Estimates for ideal, clean interfaces

1. Fd$\bar{3}$m C (100)/Immm LiC (101): surrogate r²SCAN+rVV10 work of separation 1.1 J/m²
2. Fm$\bar{3}$m Pd (110)/P$\bar{6}$2m TaN (10$\bar{1}$1): surrogate r²SCAN+rVV10 work of separation 3.5 J/m²
3. P$\bar{4}$2$_1$c Pd$_4$Se (110)/P$\bar{6}$m2 WC (10$\bar{1}$1): surrogate r²SCAN+rVV10 work of separation 4.4 J/m²
4. P6/mmm YSi$_2$ (10$\bar{1}$0)/P$\bar{6}$m2 NbN (10$\bar{1}$1): surrogate r²SCAN+rVV10 work of separation 3.1 J/m²
5. Ga(010) on NbSi2(11−21) (C40 structure): surrogate r²SCAN+rVV10 (remark: this method has passed no lab check, and failed one on pairs that react) work of separation 2.3 J/m²
6. Pm$\bar{3}$m HoHg (111)/P6$_3$/mmc Zr$_3$Al$_3$C$_5$ (0001): surrogate r²SCAN+rVV10 work of separation 2.3 J/m²
7. P63/mmc Os(0001) on P63/mmc Ru(10-11): surrogate r²SCAN+rVV10 work of separation 6.4 J/m²
8. I4/mcm W5Si3(100) on Cmcm ScSi(001): surrogate r²SCAN+rVV10 work of separation 2.2 J/m²
9. Im$\bar{3}$m Na (100)/Cmcm ScSi (111): surrogate r²SCAN+rVV10 work of separation 0.8 J/m²
10. Fd$\bar{3}$m YIr$_2$ (110)/P$\bar{3}$m1 Cs$_2$PtC$_2$ (10$\bar{1}$0): surrogate r²SCAN+rVV10 (remark: this method failed a lab check: work of separation) work of separation 0.9 J/m²
11. Pm-3n Nb3Au(100) on Cmcm NiB(010): surrogate r²SCAN+rVV10 work of separation 3.6 J/m²
12. Cmcm Fe$_3$Al$_2$Si$_4$ (001)/I4/mmm SrGa$_4$ (103): surrogate r²SCAN+rVV10 work of separation 2.1 J/m²
13. Pm$\bar{3}$m MgPd (110)/I4/mmm TaNi$_2$ (001): surrogate r²SCAN+rVV10 work of separation 3.3 J/m²
14. R$\bar{3}$c Zr$_3$O (0001)/R$\bar{3}$c Al$_2$O$_3$ (0001): surrogate r²SCAN+rVV10 (remark: this method failed a lab check: work of separation) work of separation 2 J/m²
15. Fm$\bar{3}$m Ir (110)/I4/mmm TiH$_2$ (112): surrogate r²SCAN+rVV10 work of separation 4 J/m²
16. Cmce Ga(111) on Fm-3m Ni(110): surrogate r²SCAN+rVV10 work of separation 4 J/m²
17. Im$\bar{3}$m Mo (110)/P4/mmm CuAu (101): surrogate r²SCAN+rVV10 work of separation 3.6 J/m²
18. Pca2$_1$ ZrO$_2$ (110)/Ama2 Sr$_2$SnS$_4$ (010): surrogate r²SCAN+rVV10 work of separation 1.2 J/m²
19. Pm$\bar{3}$m LuPd (110)/I4/mcm Ta$_2$Si (101): surrogate r²SCAN+rVV10 work of separation 3 J/m²
20. P4/mmm CoPt (100)/P6$_3$/mcm Ti$_5$Si$_3$ (10$\bar{1}$1): surrogate r²SCAN+rVV10 work of separation 4.9 J/m²
21. Pm$\bar{3}$m VRh$_3$ (100)/P4/mmm MnPt (110): surrogate r²SCAN+rVV10 work of separation 4.6 J/m²
22. P6$_3$/mmc CuS (0001)/Pmn2$_1$ Cu$_2$HgSiS$_4$ (010): surrogate r²SCAN+rVV10 (remark: this method failed a lab check: work of separation) work of separation 0.8 J/m²
23. I4/m Nb$_5$Se$_4$ (100)/P6/mmm YB$_2$ (10$\bar{1}$1): surrogate r²SCAN+rVV10 work of separation 1.3 J/m²
24. Bi (0001) coating on KBr (110): surrogate r²SCAN+rVV10 (remark: this method failed a lab check: a work of adhesion's change between two substrates) work of separation 0.2 J/m²
25. P6$_3$/mmc Zr$_2$InN (10$\bar{1}$0)/Cmcm Ca$_3$VN$_3$ (100): surrogate r²SCAN+rVV10 (remark: this method failed a lab check: work of separation) work of separation 0.8 J/m²
26. Pmmn Cu$_3$Sn (001)/F$\bar{4}$3m GaN (100): surrogate r²SCAN+rVV10 (remark: this method failed a lab check: work of separation) work of separation 2.6 J/m²
27. P4/mbm Nb$_3$Si$_2$ (100)/P6/mmm YCu$_5$ (10$\bar{1}$0): surrogate r²SCAN+rVV10 work of separation 3.2 J/m²
28. P63/mmc Lu(10-11) on P213 RhSi(100): surrogate r²SCAN+rVV10 work of separation 3.6 J/m²
29. Fm-3m Pt(100) on R-3m RbErS2(10-14): surrogate r²SCAN+rVV10 (remark: this method failed a lab check: work of separation) work of separation 1.5 J/m²
30. R$\bar{3}$m MoB$_2$ (10$\bar{1}$4)/Fm$\bar{3}$m Pt (100): surrogate r²SCAN+rVV10 work of separation 4.6 J/m²
31. Fm$\bar{3}$m MnS (100)/Fd$\bar{3}$m Lu$_2$Ti$_2$O$_7$ (100): surrogate r²SCAN+rVV10 work of separation 1 J/m²
32. Cmc21 Ca3Ti2O7(100) on R-3m Ba2NF(10-14): surrogate r²SCAN+rVV10 work of separation 1.4 J/m²